Estimates, from a fitted model

For each compound: ML-estimated band gap [eV]; ML-estimated bulk modulus [GPa]; ML-estimated coefficient of linear thermal expansion [×10⁻⁶ K⁻¹]
LaBi$_5$BrO$_{11}$: 2.80 68 17
BaAg2Ge3S8: 2.64 33.2 11
N$_5$SbS$_3$I$_2$: 1.97 11.3 27
Bi$_4$Pd(SO$_3$)$_4$: 2.05 49.1 12
Sm$_2$MnCr$_4$Cu$_3$O$_{14}$: 1.20 170 8
F$\bar{4}$3m AlAs$_{0.95}$Sb$_{0.05}$: 2.03 74 4.2
Tb$_3$PS$_5$Br$_2$: 2.61 45.3 14
sodium aluminum antimonide (Na$_3$AlSb$_2$): 1.13 24.2 25
CrBi$_2$Br$_2$O$_{11}$: 2.68 43.0 22
K$_{0.0068}$Cu$_{0.6683}$Ga$_{0.62}$Ge$_{0.365}$S$_2$: 2.33 61 9
Na$_{0.5}$GePb$_{1.225}$Ca$_{0.525}$S$_4$: 2.23 37.1 15
Pr2Sn2Pd4O11: 1.65 160 8
InSb$_{0.85}$Sn$_{0.15}$: 0.11 47.7 11
Bi0.46Sb1.54Se2.88S0.12: 0.99 33.8 18
cesium rubidium titanium chloride (Cs$_2$RbTiCl$_6$): 2.17 15.8 31
zinc tantalum oxide (Zn$_{0.998}$Ta$_{0.002}$O): 3.28 142 4.1
Ca2Sb2S7: 1.97 35.4 15
CuInS$_{0.2}$Se$_{1.8}$: 0.98 58 9
Ag3VS3.29Se0.71: 1.28 31.3 14
SnSe$_{0.4}$S$_{0.6}$: 0.99 36.7 15
potassium rubidium copper selenide (K$_{2.7}$Rb$_{0.3}$Cu$_8$Se$_6$): 1.19 39.1 32
cesium manganese tin iodide (CsMn$_{0.14}$Sn$_{0.86}$I$_3$): 1.47 14.4 30
DyTlCO: 1.28 93 12
LiSr$_{0.95}$Ba$_{0.05}$PS$_4$: 3.84 32.8 17